Estimates from a network trained on simulations for materials that may not exist (not calculations).

| Formula | Symmetry | Case | Functional | Remark | Result |
|---|---|---|---|---|---|
| AlGaAs (6.25% Al)–InAlP (12.5% In) heterointerface, (001) orientation, at the in-plane lattice constant of GaAs | - | - | ML-HSE06 with spin–orbit coupling | this method failed a lab check | conduction-band edge of In0.125Al0.875P above that of Al0.0625Ga0.9375As -0.2 eV |
| O6 Rh3 Tl1 | Cmmm, #65 | (111) facet | ML-r2SCAN meta-GGA | - | workfunction 5.1 eV |